Machine-learning estimates, not calculations

Au(111)/Mo(110) interface / surrogate r2SCAN+rVV10 / work of interfacial separation: 3.93 J/m^2
Pnma NiGe(101) on P-3m1 Nd2O3(0001) / surrogate r2SCAN+rVV10 (remark: this method failed a lab check: work of separation) / work of interfacial separation: 1.31 J/m^2
ZrRh$_3$(111)/TmAu(110) interface / surrogate r2SCAN+rVV10 / work of interfacial separation: 3.57 J/m^2
La$_2$O$_2$Se(01$\bar{1}$1)/CaZn$_2$As$_2$(10$\bar{1}$1) interface / surrogate r2SCAN+rVV10 / work of interfacial separation: 1.1 J/m^2
Ni$_2$Si(101)/Cu$_3$Sn(021) interface / surrogate r2SCAN+rVV10 / work of interfacial separation: 2.81 J/m^2
P63/mmc V2GaC(0001) on R-3m Bi4Te3(10-14) / surrogate r2SCAN+rVV10 (remark: this method failed a lab check: work of separation) / work of interfacial separation: 2.87 J/m^2
Pnma CsPbBr3(010) on Pm-3m ScF3(100) / surrogate r2SCAN+rVV10 / work of interfacial separation: 0.59 J/m^2
Pa-3 RuS2(100) on R-3m B6O(10-11) / surrogate r2SCAN+rVV10 / work of interfacial separation: 1.95 J/m^2
Ba$_5$Nb$_4$O$_{15}$(0001)/Ba$_2$MgWO$_6$(111) interface / surrogate r2SCAN+rVV10 / work of interfacial separation: 1.88 J/m^2
TiSe$_2$(0001)/TlF$_3$(010) interface / surrogate r2SCAN+rVV10 (remark: this method failed a lab check: work of separation) / work of interfacial separation: 0.42 J/m^2
Pm-3m TiIr3(100) on P63/mmc NiSb(10-11) / surrogate r2SCAN+rVV10 / work of interfacial separation: 3.78 J/m^2
R-3m LiCoO2(10-14) covered by Pnma PtSi(011) / surrogate r2SCAN+rVV10 (remark: this method failed a lab check: work of separation) / work of interfacial separation: 2.06 J/m^2
YIr$_2$(110)/ScB$_{12}$(110) interface / surrogate r2SCAN+rVV10 / work of interfacial separation: 4.98 J/m^2
TaAs(101)/GaSb(110) interface / surrogate r2SCAN+rVV10 (remark: this method failed a lab check: work of separation) / work of interfacial separation: 1.67 J/m^2
YMg(111)/Co$_2$FeAl(111) interface / surrogate r2SCAN+rVV10 / work of interfacial separation: 3.28 J/m^2
Ag$_2$F(10$\bar{1}$0)/TaNi$_2$(110) interface / surrogate r2SCAN+rVV10 / work of interfacial separation: 2.72 J/m^2
V$_3$Ge(110)/NaCl(100) interface / surrogate r2SCAN+rVV10 (remark: this method failed a lab check: work of separation) / work of interfacial separation: 0.84 J/m^2
I4/mcm W5Si3(100) on P41212 SiO2(001) / surrogate r2SCAN+rVV10 (remark: this method failed a lab check: work of separation) / work of interfacial separation: 2.45 J/m^2
V$_3$Sb(110)/Co$_2$AlSi$_2$(0001) interface / surrogate r2SCAN+rVV10 / work of interfacial separation: 4.94 J/m^2
Sc$_2$C(0001)/Al(111) interface / surrogate r2SCAN+rVV10 / work of interfacial separation: 2.67 J/m^2
NiSi(111)/CuPN$_2$(110) interface / surrogate r2SCAN+rVV10 (remark: this method failed a lab check: work of separation) / work of interfacial separation: 2.48 J/m^2
YIr$_2$(100)/Nb$_3$Sn(100) interface / surrogate r2SCAN+rVV10 / work of interfacial separation: 5.09 J/m^2
Cu$_3$Sn(001)/MgGeAs$_2$(110) interface / surrogate r2SCAN+rVV10 (remark: this method failed a lab check: work of separation) / work of interfacial separation: 1.23 J/m^2
Fm-3m Na2Te(111) on F-43m BN(111)B / surrogate r2SCAN+rVV10 / work of interfacial separation: 1.29 J/m^2